Calculated results with some random noise added

HfO2 [Pca21], Sr on Hf's site next to Zr on Hf's site by approximate hybrid DFT (HSE06) (remark: the host may rearrange around Sr_Hf–Zr_Hf(+2); the host may rearrange around Sr_Hf–Zr_Hf(+1)) -> transition level ε(+/2+) measured from the VBM 0.66 eV
GaN, fluorine–tin complex (F_i–Sn_Ga) by approximate hybrid DFT (HSE06) -> transition level ε(0/+) measured from the VBM 0.58 eV
AlN, gallium–carbon complex (GaAl–CN) by approximate hybrid DFT (HSE06) -> transition level ε(0/+) measured from the VBM 0.78 eV
cubic Sc2O3, magnesium–aluminum complex (MgSc–AlSc) by approximate hybrid DFT (HSE06) (remark: the host may rearrange around Al_Sc–Mg_Sc(+1); the host may rearrange around Al_Sc–Mg_Sc(+2)) -> transition level ε(+/2+) measured from the VBM 0.33 eV
4H-SiC, vacancy–magnesium complex (VC–MgSi) by approximate hybrid DFT (HSE06) -> transition level ε(2−/−) measured from the VBM 2.71 eV
beta-Si3N4 [P63/m], Si on N's site next to Ti on Si's site by approximate hybrid DFT (HSE06) -> transition level ε(+/2+) measured from the VBM 1.24 eV
sapphire (Al2O3), titanium–carbon complex (TiAl–CAl) by approximate hybrid DFT (HSE06) (remark: C_Al–Ti_Al(-3) has rearranged away from the named sites; C_Al–Ti_Al(-4) has rearranged away from the named sites; the host may rearrange around C_Al–Ti_Al(-4)) -> transition level ε(4−/3−) measured from the VBM 7.51 eV
hexagonal La2O3 [P-3m1], vacancy–silicon complex (VLa–SiLa) by approximate hybrid DFT (HSE06) (remark: the host may rearrange around Si_La–v_La(-4); Si_La–v_La(-4) may not be converged; Si_La–v_La can rearrange into a lower defect) -> transition level ε(4−/2−) measured from the VBM 4.87 eV
ZnTe [F-43m], Zn vacancy by approximate hybrid DFT (HSE06) -> transition level ε(2−/−) measured from the VBM 0.61 eV
InP, gallium-on-phosphorus substitution (GaP) by approximate hybrid DFT (HSE06) (remark: Ga_P(+1) can rearrange into a lower defect) -> transition level ε(0/+) measured from the VBM 0.07 eV
HfZrO4 [Pc], tantalum–fluorine complex (TaHf–FO), an ordered alloy by approximate hybrid DFT (HSE06) -> transition level ε(+/2+) measured from the VBM 4.32 eV
tetragonal GeO2, vacancy–antimony complex (VGe–SbGe) by approximate hybrid DFT (HSE06) (remark: the host may rearrange around Sb_Ge–v_Ge(+3); a lower state of Sb_Ge–v_Ge(+3) may be missing; the host may rearrange around Sb_Ge–v_Ge(+1)) -> transition level ε(+/3+) measured from the VBM 0.51 eV
AlAs, vacancy–oxygen complex (VAl–OAs) by approximate hybrid DFT (HSE06) -> transition level ε(−/0) measured from the VBM 0.92 eV
BN [F-43m], vacancy–beryllium complex (VN–BeB) by approximate hybrid DFT (HSE06) -> transition level ε(+/2+) measured from the VBM 1 eV
Ge, bismuth–arsenic complex (BiGe–AsGe) by approximate hybrid DFT (HSE06) -> transition level ε(0/2+) measured from the VBM 0.18 eV
2H-MoS2 [P63/mmc], Cl on S's site next to interstitial H by approximate hybrid DFT (HSE06) -> transition level ε(0/2+) measured from the VBM 0.18 eV
ZnO, oxygen divacancy (VO–VO) by approximate hybrid DFT (HSE06) (remark: v_O–v_O(+4) may not be converged) -> transition level ε(2+/4+) measured from the VBM 1.21 eV
β-Ga2O3, hydrogen–sulfur complex (H_i–S_O) by approximate hybrid DFT (HSE06) -> transition level ε(+/3+) measured from the VBM 1.49 eV
tetragonal rutile SnO2, zinc–nitrogen complex (ZnSn–NO) by approximate hybrid DFT (HSE06) -> transition level ε(2−/0) measured from the VBM 2.35 eV
monoclinic ZrO2 [P21/c], niobium–lanthanum complex (NbZr–LaZr) by approximate hybrid DFT (HSE06) -> transition level ε(−/0) measured from the VBM 4.18 eV
α-quartz SiO2 [P3221], nitrogen–gallium complex (NO–GaSi) by approximate hybrid DFT (HSE06) -> transition level ε(−/0) measured from the VBM 2.92 eV
zinc-blende GaP [F-43m], O on P's site next to a vacancy of P by approximate hybrid DFT (HSE06) (remark: the host may rearrange around O_P–v_P(0); O_P–v_P(-1) can rearrange into a lower defect; the host may rearrange around O_P–v_P(-1); O_P–v_P can rearrange into a lower defect) -> transition level ε(−/0) measured from the VBM 1.33 eV
MgO, scandium–fluorine complex (ScMg–FO) by approximate hybrid DFT (HSE06) -> transition level ε(+/2+) measured from the VBM 5.67 eV
cubic Y2O3, germanium–calcium complex (GeY–CaY) by approximate hybrid DFT (HSE06) -> transition level ε(2−/0) measured from the VBM 4.27 eV